Surrogate-model predictions

1. Nb₅Te₄ (100) (I4/m)/TmNiSb (110) (F4̄3m) stack: ML-r²SCAN+rVV10 (remark: this method failed a lab check: work of separation) work of separation 1.02 J m⁻²
2. ScGe₂ (010) (Cmcm)/YRh₂ (111) (Fd3̄m) stack: ML-r²SCAN+rVV10 work of separation 3.48 J m⁻²